1. Pm-3m YPt3(110) on I4/mmm Sr2ZnN2(001): ML-r²SCAN+rVV10 with HSE06 band edges (remark: this method failed a lab check) electron injection barrier 0.5 eV
2. film of cubic TaC(100) on monoclinic HfS$_3$(001): ML-r²SCAN+rVV10 with HSE06 band edges (remark: this method failed a lab check) electron injection barrier 0.2 eV
3. film of cubic VH$_2$(111) on cubic AlAs(111)A, coincidence cell 2: ML-r²SCAN+rVV10 with HSE06 band edges (remark: this method failed a lab check) electron injection barrier 1.0 eV
4. film of orthorhombic AuSn$_4$(010) on tetragonal SrWO$_4$(112): ML-r²SCAN+rVV10 with HSE06 band edges (remark: this method failed a lab check) electron injection barrier 1.6 eV
5. film of cubic AcH$_2$(110) on half-Heusler ZrCoBi(110): ML-r²SCAN+rVV10 with HSE06 band edges (remark: this method failed a lab check) electron injection barrier 0.4 eV
6. film of monoclinic TaSb$_2$(20$\bar{1}$) on tetragonal AgInS$_2$(101), coincidence cell 2: ML-r²SCAN+rVV10 with HSE06 band edges (remark: this method failed a lab check) electron injection barrier 0.4 eV
7. Fm-3m Ni(110) on R-3m RbLaSe2(10-14), fit 2: ML-r²SCAN+rVV10 with HSE06 band edges (remark: this method failed a lab check) electron injection barrier 0.8 eV
8. film of hexagonal MoN(10$\bar{1}$0) on zircon-type ZrSiO$_4$(110): ML-r²SCAN+rVV10 with HSE06 band edges (remark: this method failed a lab check) electron injection barrier 1.7 eV